Machine-learning estimates for materials that may not exist (not calculations)

[ML-r²SCAN] Mn3Mo5N8 (manganese molybdenum nitride) (C2/m, monoclinic): shear modulus of elasticity = 156 GPa
[ML-r²SCAN] intermetallic La8RuRh2Pt (P2/m, monoclinic): formation enthalpy = -0.58 eV/atom
[ML-r²SCAN] intermetallic La5Ag4Al (P4/mmm, tetragonal): plasma energy ħω_p = 3.61 eV
[ML-HSE] Ca2Zn2Sb2O (P6_3/mmc, hexagonal): electronic dielectric constant = 9.5
[ML-r2SCAN+rVV10] RbAgPuS3 (rubidium silver plutonium sulfide) (Cmcm, orthorhombic): effective mass of holes = 1.84 m₀
[ML-r2SCAN+U] Ca3Tl3VCo3Pd3F24 (Cm, monoclinic), T = 300 K: κ_lat without phonon-isotope scattering = 0.82 W m-1 K-1
[ML-r²SCAN] Mg5Ra2O7 (magnesium radium oxide) (Cmc2_1, orthorhombic), (010) slab: E_surf = 0.98 J m⁻²
[ML-r2SCAN+rVV10] cubic SrMg(111) deposited on cubic NbRh3(100) (remark: this method failed a lab check): W_sep = 3.07 J m⁻²
[ML-r2SCAN+U] SrYPuO6 (strontium yttrium plutonium oxide) (P-31c, trigonal), (2-1-12) slab, from the bulk band edges: VBM depth below vacuum = 6.63 eV
[ML-GGA-PBEsol] Eu2Fe4SiP3 (I4/mmm): ρ(300 K) = 45.8 micro-ohm cm
[ML-r2SCAN+rVV10] Rb2PbN2 (rubidium lead nitride) (Ibam, orthorhombic): effective mass of holes = 2.12 m₀
[ML-r²SCAN] Pb3O2(SeO3) (Cmc2_1, orthorhombic): electronic part of the relative permittivity at the r²SCAN level = 4.97
[an ML model of a learned potential] Al0.12Sb0.09Te0.79 glass: density = 5.56 g/cm³
[ML-r²SCAN] amorphous Sb oxynitride with 27% N (remark: a learned potential made the glass): estimated E_gap (incl. tail states) = 1.98 eV
[ML-HSE] Zn15Hf16PoO48 (R3, rhombohedral): estimated band gap = 2.99 eV
[ML-r2SCAN with HSE06 band edges] LaSiP3 (Pna21), Sn on La's site (remark: further charges may be stable): (0/-1) defect level above the top of the valence band = 0.50 eV